Approximate values from a learned model for possibly hypothetical materials (not first-principles results)

ML-r2SCAN+rVV10 gives amorphous Si74Al21Zr5 oxynitride with 44% N (remark: a learned potential made the glass) a formation energy of -2.1 eV/atom.
ML-r2SCAN+rVV10 predicts that a-SiLaBON (27.6 at.% Si, 5.4 at.% La, 3.3 at.% B, 54.8 at.% O and 8.9 at.% N) (remark: a learned potential made the glass) has a formation energy of -2.7 eV/atom.
ML-r2SCAN+rVV10 predicts that a-La-N-H (35 at.% N and 5 at.% H, balance La, ρ = 2.383 g/cm³) (remark: a learned potential made the glass) has a formation energy of -1.0 eV/atom.
ML-r2SCAN+rVV10 gives amorphous aluminum silicon barium oxide (Al₀.₅₁Si₀.₄Ba₀.₀₉O₁.₆₅₅) (remark: a learned potential made the glass) a formation energy of -3.1 eV/atom.
ML-r2SCAN+rVV10 predicts that a-Te-Hf-Sb (19 at.% Hf and 12 at.% Sb, balance Te) (remark: a learned potential made the glass) has a formation energy of -0.3 eV/atom.
ML-r2SCAN meta-GGA gives Fe-Ta-Ni amorphous alloy (32 at.% Ta and 11 at.% Ni, balance Fe) (remark: a learned potential made the glass) a formation energy of 0.1 eV/atom.
ML-r2SCAN+rVV10 predicts that amorphous niobium hafnium silicon oxide (Nb₀.₇₄Hf₀.₁₇Si₀.₀₉O₂.₃₇) (remark: a learned potential made the glass) has a formation energy of -3.0 eV/atom.
ML-r2SCAN+rVV10 gives amorphous Ge-doped TiO₂ (14 cation % Ge) (remark: a learned potential made the glass) a formation energy of -3.1 eV/atom.
ML-r2SCAN+rVV10 predicts that amorphous aluminum tantalum yttrium oxide (Al₀.₄₅Ta₀.₃₂Y₀.₂₃O₁.₈₂) (remark: a learned potential made the glass) has a formation energy of -3.3 eV/atom.
ML-r2SCAN meta-GGA gives Ca-W-Zn-Ni amorphous alloy (31 at.% W, 16 at.% Zn and 9 at.% Ni, balance Ca) (remark: a learned potential made the glass) a formation energy of 0.3 eV/atom.
ML-r2SCAN meta-GGA predicts that Mo₃Cu₂ amorphous alloy (remark: a learned potential made the glass) has a formation energy of 0.3 eV/atom.
ML-r2SCAN+rVV10 gives a-AlGeON (23.1 at.% Al, 15.4 at.% Ge, 53.5 at.% O and 8 at.% N) (remark: a learned potential made the glass) a formation energy of -2.3 eV/atom.
ML-r2SCAN+rVV10 gives amorphous Sn51Ga35Al14 oxide (remark: a learned potential made the glass) a formation energy of -2.0 eV/atom.
ML-r2SCAN+rVV10 predicts that amorphous Ge19Sb21As15Se45 (remark: a learned potential made the glass) has a formation energy of -0.1 eV/atom.
ML-r2SCAN+rVV10 gives amorphous Fe68In32 oxynitride with 55% N (remark: a learned potential made the glass) a formation energy of -0.8 eV/atom.
ML-r2SCAN+rVV10 gives a-Sb-S-Te (33 at.% S and 27 at.% Te, balance Sb) (remark: a learned potential made the glass) a formation energy of -0.1 eV/atom.